Machine-learning estimates, not calculations

| compound | symmetry | system | method | remark | result |
|---|---|---|---|---|---|
| litharge-type SnO | - | diffusing C interstitials carrying total charge +2 | surrogate r2SCAN | - | rate-limiting migration barrier 1.07 eV |
| wurtzite GaN | - | W at a site normally held by Ga and Ga occupying one N site on neighbouring sites | ML-HSE06 | - | binding energy (attraction positive) for Ga_N(+1) + W_Ga(+2) → Ga_N–W_Ga(+3) 1.1 eV |
| bixbyite In2O3 | Ia-3 | Se at a site normally held by O as a nearest neighbour of an extra H atom between lattice sites | ML-predicted HSE06 | - | stabilization energy of the pair in Se_O(+4) + H_i(+1) → Se_O–H_i(+5) -1.04 eV |
| zinc-blende ZnTe | - | complex of a single Ca atom replacing Zn and an interstitial Co atom at nearest-neighbour separation | ML-estimated HSE06 | shallow levels aren't counted | energy of the 0/-1 transition above the valence band top 2.17 eV |
| zircon-type ZrSiO4 | - | interstitial Ni atom next to a vacant O site | ML-predicted HSE06 | - | charge-neutral pair binding energy 0.96 eV |
| m-ZrO2 | - | Sb_Zr substitutional defect and P on the O sublattice side by side | ML-estimated HSE06 | shallow levels aren't counted | E(+8/+6) − E_VBM 1.02 eV |
| rhombohedral lanthanum aluminum oxide | - | migration of the vanadium interstitial, singly positive | surrogate DFT (r2SCAN) | - | migration barrier 1.56 eV |
| Al | - | Cu_Al bound to a nearest-neighbour Al vacancy, fcc | surrogate r2SCAN | - | migration barrier 0.77 eV |